Machine-learning estimates for real and hypothetical materials.

Crystal; Space group; System; Theory; Remark; Formation energy with Fermi level at valence band top (charge 0) [eV]
triclinic Ge7Si25; #1; Sb substitutional on Ge, growth conditions giving the lowest defect formation energy; ML-r2SCAN with HSE06 band edges; further charges may be stable; 1.20
hexagonal Na2MgSi; #194; Mg antisite on the Na site, growth conditions giving the lowest defect formation energy; ML-r2SCAN with HSE06 band edges; further charges may be stable; 0.44
SrSe; Fm-3m; N on Se's site, in the growth that favours it most; ML-r2SCAN+rVV10 with HSE06 band edges; further charges may be stable; 1.78
monoclinic magnesium metasilicate; #11; H interstitial, growth conditions giving the lowest defect formation energy; ML-r2SCAN with HSE06 band edges; further charges may be stable; 3.22
cubic magnesium selenide; #225; Pt interstitial, growth conditions giving the lowest defect formation energy; ML-r2SCAN with HSE06 band edges; further charges may be stable; 3.15
rhombohedral Te2Si3Se3; #148; Cl substitutional on Se, growth conditions giving the lowest defect formation energy; ML-r2SCAN with HSE06 band edges; further charges may be stable; 1.52
orthorhombic La2WO6; #19; La self-interstitial, growth conditions giving the lowest defect formation energy; ML-r2SCAN with HSE06 band edges; further charges may be stable; 4.17
tetragonal ZnTeP2; #122; missing P atom, growth conditions giving the lowest defect formation energy; ML-r2SCAN with HSE06 band edges; further charges may be stable; 1.55
tetragonal Ga2AlSb3; #119; vanadium substitutional on Ga, growth conditions giving the lowest defect formation energy; ML-r2SCAN+rVV10 with HSE06 band edges; further charges may be stable; 1.45
ScN; Fm-3m; C on N's site, in the growth that favours it most; ML-r2SCAN with HSE06 band edges; further charges may be stable; 1.21
LiSrRhH6; F-43m; F on Li's site, in the growth that favours it most; ML-r2SCAN with HSE06 band edges; further charges may be stable; 2.10
trigonal Na3HoSb2; #164; Mg substitutional on Ho, growth conditions giving the lowest defect formation energy; ML-r2SCAN with HSE06 band edges; further charges may be stable; 0.57
tetragonal Al2SnSe; #122; Sn antisite on the Se site, growth conditions giving the lowest defect formation energy; ML-r2SCAN+rVV10 with HSE06 band edges; further charges may be stable; 1.40
NbRuSb; F-43m; Se on Sb's site, in the growth that favours it most; ML-r2SCAN with HSE06 band edges; further charges may be stable; 1.33
trigonal Mg2ZnSb2; #156; Mg antisite on the Zn site, growth conditions giving the lowest defect formation energy; ML-r2SCAN+rVV10 with HSE06 band edges; further charges may be stable; 0.20
rhombohedral CdGa4As4Se; #160; Li substitutional on Cd, growth conditions giving the lowest defect formation energy; ML-r2SCAN with HSE06 band edges; further charges may be stable; 0.70
tetragonal CsRbO; #139; Cs self-interstitial, growth conditions giving the lowest defect formation energy; ML-r2SCAN+rVV10 with HSE06 band edges; further charges may be stable; 2.83
monoclinic ThAgPO; #12; S substitutional on O, growth conditions giving the lowest defect formation energy; ML-r2SCAN with HSE06 band edges; further charges may be stable; 2.10
orthorhombic K2AuP; #63; Ba substitutional on K, growth conditions giving the lowest defect formation energy; ML-r2SCAN+rVV10 with HSE06 band edges; further charges may be stable; 0.92
Sr2Si3O8; P21; Cl on O's site, in the growth that favours it most; ML-r2SCAN with HSE06 band edges; further charges may be stable; 3.61
monoclinic CaLaMgTaO6; #7; missing La atom, growth conditions giving the lowest defect formation energy; ML-r2SCAN with HSE06 band edges; further charges may be stable; 4.98
SiC; P63mc; Zn on Si's site, in the growth that favours it most; ML-r2SCAN with HSE06 band edges; further charges may be stable; 4.28
hexagonal beryllium nitride; #194; Al substitutional on Be, growth conditions giving the lowest defect formation energy; ML-r2SCAN with HSE06 band edges; further charges may be stable; 3.13
cubic Zn4P6N12S; #217; missing N atom, growth conditions giving the lowest defect formation energy; ML-r2SCAN with HSE06 band edges; further charges may be stable; 2.96
triclinic SrSi7P10; #1; Ru substitutional on Si, growth conditions giving the lowest defect formation energy; ML-r2SCAN with HSE06 band edges; further charges may be stable; 2.13
monoclinic CdSe4; #14; F substitutional on Se, growth conditions giving the lowest defect formation energy; ML-r2SCAN with HSE06 band edges; further charges may be stable; 1.14
tetragonal TlGa2AsSe2; #119; S substitutional on As, growth conditions giving the lowest defect formation energy; ML-r2SCAN+rVV10 with HSE06 band edges; further charges may be stable; 1.17
cubic Ca6HfO8; #225; H interstitial, growth conditions giving the lowest defect formation energy; ML-r2SCAN with HSE06 band edges; further charges may be stable; 2.75
hexagonal ZnCdIn8As4P4Se2; #186; Pr substitutional on In, growth conditions giving the lowest defect formation energy; ML-r2SCAN+rVV10 with HSE06 band edges; further charges may be stable; 1.70
orthorhombic ZrGeTe4; #36; N substitutional on Te, growth conditions giving the lowest defect formation energy; ML-r2SCAN+rVV10 with HSE06 band edges; further charges may be stable; 2.05
KRhO2; R-3m; interstitial O, in the growth that favours it most; ML-r2SCAN with HSE06 band edges; further charges may be stable; 2.68
SrSc2O4; P21/c; Mg on Sc's site, in the growth that favours it most; ML-r2SCAN with HSE06 band edges; further charges may be stable; 1.52